Machine-learning estimates for possibly hypothetical materials (not simulated directly):

## Au1 Ba1 Ga11 [C2/m]
ML-r2SCAN-L results
formation energy: -0.09 eV per atom

## Ca7Rh4Ir [Cm]
ML-r2SCAN meta-GGA results
formation energy: -0.32 eV per atom

## interface of lanthanum scandate with Ba$_{0.5}$Ca$_{0.5}$Hf$_{0.25}$Ti$_{0.75}$O$_3$, (001) orientation, at the in-plane lattice constant of SrZrO$_3$
an ML model of a dielectric-dependent hybrid + spin-orbit coupling results
remark: this method failed a lab check
valence band lineup (LaScO$_3$ measured from Ba$_{0.5}$Ca$_{0.5}$Hf$_{0.25}$Ti$_{0.75}$O$_3$): -0.15 eV

## amorphous Ge34Te51Se15
ML-r2SCAN with HSE06's shift results
remark: a learned potential made the glass; this method failed a lab check
predicted E$_g$ (Tauc): 0.62 eV

## PbO (plumbous oxide) [R3]
ML-r2SCAN meta-GGA results
high-frequency dielectric constant ε$_∞$: 5.97

## Al2 Pt6 Sn1 Ti3 [Fdd2]
ML-HSE06 hybrid DFT results
predicted energy band gap: 0.00 eV

## Co3 P1 S7 [R3m]
ML-r2SCAN+U results
predicted energy band gap: 0.25 eV

## Ce1 Ta1 Zn1 [P$\bar{6}$2m]
ML-r2SCAN meta-GGA results
K$_0$: 93 GPa

## Ag5 Au3 Hg2 Ru4 S12 [R3m]
ML-r2SCAN meta-GGA results
remark: without LO-TO splitting
maximum zone-center phonon frequency (no LO-TO splitting): 411 cm⁻¹

## Hf3 N1 Rh1 [Cmcm], v$_{\mathrm{Hf}}^{0}$, Hf-rich regime
ML-r2SCAN meta-GGA results
defect formation energy: 3.66 eV

## tin selenide monolayer/cobalt (0001) interface
ML-r2SCAN+rVV10 with HSE06 band edges results
remark: this method failed a lab check
Schottky barrier to the conduction band: 0.72 eV

## RaSr2HfZr2N6 [P4/nmm]
ML-r2SCAN meta-GGA results
high-frequency dielectric constant ε$_∞$ (r2SCAN): 6.63

## Si23Sn3As30I2N2 [Pc]
ML-r2SCAN meta-GGA results
hole mass: 0.89 m_e

## Hf2Sn [Pnma], (010) surface
ML-r2SCAN+rVV10 results
work function: 4.30 eV

## Ga1 S1 Sn1 [R$\bar{3}$m]
ML-optB86b-vdW results
formation energy: -0.33 eV per atom

## AlPS$_4$ (aluminium thiophosphate) [P222]
ML-HSE06 hybrid DFT results
high-frequency dielectric constant ε$_∞$: 3.76